Estimated by a model fitted to DFT

ML-r2SCAN+rVV10 gives orthorhombic KCuO₂(110) covered by hexagonal MoC(101̄1) (remark: this method failed a lab check: work of separation) a work of separation per unit area of 2.49 J m-2. ML-r2SCAN+rVV10 gives fcc Cu(111) covered by orthorhombic SrSn(001) a work of separation per unit area of 1.74 J m-2. ML-r2SCAN+rVV10 gives orthorhombic BaZnOS(011) covered by hexagonal TaSi₂(0001) (remark: this method failed a lab check: work of separation) a work of separation per unit area of 1.27 J m-2. ML-r2SCAN+rVV10 gives tetragonal Ti₄O₅(001) covered by cubic YSe(100) a work of separation per unit area of 1.21 J m-2. ML-r2SCAN+rVV10 predicts that cubic LaZn(110) covered by cubic Ca(111) has a work of separation per unit area of 1.26 J m-2. ML-r2SCAN+rVV10 predicts that bcc Cs(110) covered by fcc Au(110) has a work of separation per unit area of 1.21 J m-2. ML-r2SCAN+rVV10 gives monoclinic BiVO₄(010) covered by hexagonal ScB₂(112̄0) (remark: this method failed a lab check: work of separation) a work of separation per unit area of 2.81 J m-2. ML-r2SCAN+rVV10 predicts that cubic Si(100) covered by orthorhombic InS(100) has a work of separation per unit area of 1.63 J m-2.